compound	theory	electron barrier [eV]
film of Rh(111) on YAlO3(100)	ML-r²SCAN+rVV10 with HSE06 band edges	3.70
film of In(101) on PbF2(111)	ML-r²SCAN+rVV10 with HSE06 band edges	1.82
film of Zn(0001) on SnO2(110)	ML-r²SCAN+rVV10 with HSE06 band edges	-0.43
film of Cd(0001) on Li2O(110)	ML-r²SCAN+rVV10 with HSE06 band edges	3.50
film of Ag(001) on YF3(001)	ML-r²SCAN+rVV10 with HSE06 band edges	4.27
Ba(110) on Si3N4(0001) (β-silicon nitride structure)	ML-r²SCAN+rVV10 with HSE06 band edges	3.08
film of Be(0001) on Sn-ended CaSnO3(010)	ML-r²SCAN+rVV10 with HSE06 band edges	0.87
film of RuAl(110) on K-ended KMgF3(001)	ML-r²SCAN+rVV10 with HSE06 band edges	4.90
film of In(101) on LiCl(110)	ML-r²SCAN+rVV10 with HSE06 band edges	3.70
CuZn(110) on CaMoO4(001) (scheelite structure)	ML-r²SCAN+rVV10 with HSE06 band edges	0.60
Sn(100) on Hf-ended SrHfO3(010) (orthorhombic perovskite structure)	ML-r²SCAN+rVV10 with HSE06 band edges	2.28
film of Os(0001) on Hf-ended SrHfO3(010)	ML-r²SCAN+rVV10 with HSE06 band edges	2.73
Ga(010) on HfO2(110) (polar orthorhombic hafnia structure)	ML-r²SCAN+rVV10 with HSE06 band edges	2.34
Sb(0001) on ZrO2(210) (polar orthorhombic hafnia structure)	ML-r²SCAN+rVV10 with HSE06 band edges	2.46
film of Co(0001) on CdF2(110)	ML-r²SCAN+rVV10 with HSE06 band edges	0.65
Tl(0001) on Bi2O3(−101) (bismite structure)	ML-r²SCAN+rVV10 with HSE06 band edges	1.25
Ir(001) on HfSiO4(101) (zircon structure)	ML-r²SCAN+rVV10 with HSE06 band edges	3.95
film of Rh(001) on YVO4(110)	ML-r²SCAN+rVV10 with HSE06 band edges	0.69
film of Pb(001) on CaF2(111)	ML-r²SCAN+rVV10 with HSE06 band edges	3.69
film of Pd(001) on corundum-type Al2O3(01−12)	ML-r²SCAN+rVV10 with HSE06 band edges	4.65
film of Nb(110) on Si2N2O(110)	ML-r²SCAN+rVV10 with HSE06 band edges	3.62
film of CuPd(110) on β-gallia-type Al2O3(100)	ML-r²SCAN+rVV10 with HSE06 band edges	2.97
film of Pd(111) on Ca-ended CaZrO3(010)	ML-r²SCAN+rVV10 with HSE06 band edges	2.70
film of Au(001) on CaF2(110)	ML-r²SCAN+rVV10 with HSE06 band edges	5.32
film of Sr(111) on Nb2O5(100)	ML-r²SCAN+rVV10 with HSE06 band edges	0.29
NiAl(110) on TiO2(001) (anatase structure)	ML-r²SCAN+rVV10 with HSE06 band edges	0.11
Rh(111) on SrHfO3(001) (orthorhombic perovskite structure)	ML-r²SCAN+rVV10 with HSE06 band edges	2.48
film of Zn(0001) on rutile-type TiO2(100)	ML-r²SCAN+rVV10 with HSE06 band edges	0.31
TiAl(101) on C(111) (diamond structure)	ML-r²SCAN+rVV10 with HSE06 band edges	3.94
film of Sb(0001) on Si2N2O(010)	ML-r²SCAN+rVV10 with HSE06 band edges	4.15
film of Bi(0001) on AlF3(01−12)	ML-r²SCAN+rVV10 with HSE06 band edges	1.71
film of Ag(111) on Na2O(110)	ML-r²SCAN+rVV10 with HSE06 band edges	1.29